Machine-learning estimates, not calculations

compound	method	remark	work of separation [J/m²]
Ir(001) on TaB(111) (CrB structure)	ML-estimated r2SCAN+rVV10	this method has passed no lab check, and failed one on pairs that react	6.19
L21 Co₂FeAl (111) with a rhombohedral Ti₈C₅ (0001) overlayer	ML-estimated r2SCAN+rVV10	-	4.79
rhombohedral RbLaO₂ (0001) with a hexagonal TaS₂ (0001) overlayer	ML-estimated r2SCAN+rVV10	this method failed a lab check: work of separation	0.53
La(111) on AlF3(01−12) (rhombohedral trifluoride structure)	ML-estimated r2SCAN+rVV10	this method failed a lab check: a work of adhesion's change between two substrates	1.06
Fd-3m Si(110) on P42/mnm MgF2(100)	ML-estimated r2SCAN+rVV10	-	0.46
Pbcn Mo2C(101) on Cccm SrGa2Te4(110)	ML-estimated r2SCAN+rVV10	this method failed a lab check: work of separation	2.54
cubic Cs₂GeF₆ (111) with a bcc Ta (111) overlayer	ML-estimated r2SCAN+rVV10	this method failed a lab check: work of separation	0.84
P63/mmc Ta3AlC2(0001) on P63/mmc Ti2InN(0001)	ML-estimated r2SCAN+rVV10	-	5.85
hexagonal CuAlO₂ (112̄0) with a rhombohedral NaNO₃ (101̄1) overlayer	ML-estimated r2SCAN+rVV10	-	0.49
rhombohedral Al₂O₃ (0001) with a cubic CdS (110) overlayer	ML-estimated r2SCAN+rVV10	-	1
Cmcm CrB(111) on Fm-3m VN(100)	ML-estimated r2SCAN+rVV10	-	2.2
tetragonal Sn (100) with a cubic YMg (100) overlayer	ML-estimated r2SCAN+rVV10	-	2.33
rhombohedral Bi₄Te₃ (101̄4) with a cementite-type Cr₃C (010) overlayer	ML-estimated r2SCAN+rVV10	this method failed a lab check: work of separation	3.17
cubic ThN (100) with a tetragonal YSi₂ (001) overlayer	ML-estimated r2SCAN+rVV10	-	1.96
zircon-type ZrSiO₄ (100) with a trigonal Sc₂C (0001) overlayer	ML-estimated r2SCAN+rVV10	this method failed a lab check: work of separation	2.07
zinc-blende BeTe (111)A with a bcc Ta (111) overlayer	ML-estimated r2SCAN+rVV10	this method failed a lab check: work of separation	3.14
Zn (0001) on top of HfGeO₄ (112)	ML-estimated r2SCAN+rVV10	this method failed a lab check: a work of adhesion's change between two substrates	1.08
Os (0001) on top of ThO₂ (111)	ML-estimated r2SCAN+rVV10	this method failed a lab check: a work of adhesion's change between two substrates	1.21
rhombohedral KErS₂ (0001) with a cubic FeCo (110) overlayer	ML-estimated r2SCAN+rVV10	this method failed a lab check: work of separation	0.42
cubic BaO (100) with a cubic ZrRu (110) overlayer	ML-estimated r2SCAN+rVV10	this method failed a lab check: work of separation	1.27
rhombohedral La₄Ti₃O₁₂ (011̄2) with a cubic ZrIr₃ (111) overlayer	ML-estimated r2SCAN+rVV10	this method failed a lab check: work of separation	1.89
cubic Mo₃Ga (111) with an orthorhombic PtGe (011) overlayer	ML-estimated r2SCAN+rVV10	-	3.78
Im-3m Na(100) on R-3 BaSnF6(11-20)	ML-estimated r2SCAN+rVV10	this method failed a lab check: work of separation	1.39
Heusler Co₂MnGe (111) with a B2 YAg (110) overlayer	ML-estimated r2SCAN+rVV10	-	3.6